Approximate values: calculated results with some random noise added.

The approximate HSE06 number for the binding energy (positive if they attract) (between neutral defects) of Ge on Si's site next to Sn on Si's site in α-quartz SiO2 (P3221) is -0.4 eV.
For the work of separation for NiAl(110)/KTaO3(110) (cubic perovskite structure) (remark: this method failed its lab check), the approximate r²SCAN+rVV10 value is about 0.49 J/m².
In approximate r²SCAN, the migration barrier (in all three dimensions) associated with diffusion of tantalum-site germanium via tantalum vacancies in Ta (Im-3m, bcc) is about 1.10 eV.
Property: segregation energy from the bulk; system: In for Ge in plane 3 (site 4, with 1 Ti, 1 Ge and 3 Si as neighbours) at a contact of amorphous Ti0.33(Si,Ge)0.67 on Si0.5Ge0.5, sample 4; approximate r²SCAN (VASP, relaxed, spin orbit: False) value: -0.6 eV.
The predicted lowest energy found relative to the nearest pair (charge 0, 4.56 Å apart) for a nearest-neighbor Mg(Zn)–Mg(Zn) pair in ZnO, using approximate r²SCAN, is -0.1 eV.
Approximate r²SCAN migration barrier (in all three dimensions) for Pt migration by the vacancy mechanism in W (Im-3m, bcc, on W's site, paired with a vacancy of W): 1.72 eV.
The approximate r²SCAN (Ansatz, unrelaxed, k points: 4, spin orbit: False) data give the segregation energy from the bulk for Sb for Si in plane 1 (site 1, with 3 Ti and 3 Si as neighbours) at a contact of amorphous Ti0.50Si0.50 on Si, sample 11 as about -1.4 eV.
Density functional theory with approximate r²SCAN puts the binding energy (positive if they attract) (Si_Hf(-1) + Ti_Hf(-1) → Si_Hf–Ti_Hf(-2)) for a nearest-neighbor Ti(Hf)–Si(Hf) pair in zircon-type HfSiO4 at about 0.14 eV.
With approximate HSE06, the metastable transition level above valence band (-1/-2) for a nearest-neighbor v(O)–C(O) pair in monoclinic Ga2O3 is about 3.14 eV.
The value we adopt for the approximate r²SCAN vacancy formation energy of diffusion of molybdenum-site gallium via molybdenum vacancies in Mo is 2.96 eV.
